Output of a DFT surrogate for materials that may not exist (not calculations):

When Na2SnGeCl6 (I-42m) is calculated with ML-r²SCAN+rVV10, the electron mass (in the ab plane) is 1.2 m_e.

We ran ML-r²SCAN+rVV10 on trigonal Mg2Hg2O3(OH)2 (P-3m1, #164) and found that its electron mass (in the ab plane) is 0.3 m_e.

When NpHSe2 (R3m) is calculated with ML-r²SCAN+rVV10, the electron mass (in the ab plane) is 4 m_e.

When HfTiSnO6 (P42nm) is calculated with ML-r²SCAN, the electron mass (in the ab plane) is 2.1 m_e.

We ran ML-r²SCAN on rhombohedral BaCa2(VO4)2 (R-3, #148) and found that its electron mass (in the ab plane) is 6 m_e.

When rhombohedral Na3PtSc3O8 (R-3m, #166) is calculated with ML-r²SCAN, the electron mass (in the ab plane) is 0.8 m_e.

When trigonal RbTlRuCl6 (P312, #149) is calculated with ML-r²SCAN+rVV10, the electron mass (in the ab plane) is 17 m_e.

When hexagonal silver gallium oxide (P63/mmc, #194) is calculated with ML-r²SCAN, the electron mass (in the ab plane) is 0.4 m_e.

When rhombohedral RbYTeSe (R3m, #160) is calculated with ML-r²SCAN+rVV10, the electron mass (in the ab plane) is 0.5 m_e.

We ran ML-r²SCAN+U+rVV10 on rhombohedral NaMnIn2I6 (R3, #146) and found that its electron mass (in the ab plane) is 2.5 m_e.

We ran ML-r²SCAN+rVV10 on K2MgSnSe4 (I-42m) and found that its electron mass (in the ab plane) is 0.5 m_e.

We ran ML-r²SCAN+rVV10 on Rb2SnI2Br2 (I4/mmm) and found that its electron mass (in the ab plane) is 0.19 m_e.

We ran ML-r²SCAN+U+rVV10 on hexagonal TlMnBr3 (P63cm, #185) and found that its electron mass (in the ab plane) is 2.7 m_e.

When trigonal Zn4MnO5 (P3m1, #156) is calculated with ML-r²SCAN+U, the electron mass (in the ab plane) is 0.23 m_e.

When tetragonal Na2AuH4 (I4/mmm, #139) is calculated with ML-r²SCAN, the electron mass (in the ab plane) is 0.4 m_e.

When tetragonal MgSnInO4 (P4122, #91) is calculated with ML-r²SCAN+U, the electron mass (in the ab plane) is 0.6 m_e.